Surrogate-model predictions

When a film of YAlO3 (100) [Pnma] on HfSe3 (001) [P21/m] is calculated with estimated r2SCAN+rVV10, the work per unit area to separate the interface into two free surfaces is 0.48 J/m^2. When Zn (0001) on top of TiSi (210) (FeB structure) is calculated with estimated r2SCAN+rVV10 (remark: this method has passed no lab check, and failed one on pairs that react), the reversible work per unit area to separate the interface into two free surfaces is 1.91 J/m^2.